Learned estimates of DFT results for possibly hypothetical materials (not simulated directly)

We ran ML-DFT-HSE06 on NaCeO2 (P21/c) and found that its electronic dielectric constant is 3.60.

When KRbSn4Cl10 (I4/mcm) is calculated with ML-DFT-HSE06, the electronic dielectric constant is 3.82.

We ran ML-DFT-HSE06 on Mg4RhTaO8 (Pna21) and found that its electronic dielectric constant is 3.92.

We ran ML-DFT-HSE06 on AlAsO4 (P3121) and found that its electronic dielectric constant is 2.51.

We ran ML-DFT-r2SCAN on Lu2OS2 (P21/c) and found that its r2SCAN-calculated ε_inf is 5.80.

We ran ML-r2SCAN and HSE06 on Ba3CuPtO6 (C2/c) and found that its electronic dielectric constant is 4.37.

When HfMg2Sn3B6O18 (P1) is calculated with ML-DFT-r2SCAN, the electronic dielectric constant is 3.48.

We ran ML-DFT-r2SCAN on MgCd2AsI3 (R3m) and found that its r2SCAN-calculated ε_inf is 5.18.

We ran ML-DFT-HSE06 on BaSrCrAmO6 (C2/c) and found that its electronic dielectric constant is 5.21.

When Fe7O7(OH)5 (Cm) is calculated with ML-DFT-HSE06, the electronic dielectric constant is 5.02.

We ran ML-r2SCAN and HSE06 on Cs2Cu3HfF12 (R-3m) and found that its electronic dielectric constant is 2.23.

When Cs2CaBeF6 (Pnma) is calculated with ML-DFT-r2SCAN, the electronic dielectric constant is 2.16.

When Ba2LuOsO6 (Fm-3m) is calculated with ML-DFT-HSE06, the electronic dielectric constant is 4.89.

We ran ML-DFT-r2SCAN on Mg2ZnSe2S (Cmc21) and found that its electronic dielectric constant is 4.59.

When FeITeO6 (P21212) is calculated with ML-DFT-HSE06, the electronic dielectric constant is 4.46.

When NaSr2IO6 (P21/c) is calculated with ML-DFT-HSE06, the electronic dielectric constant is 3.06.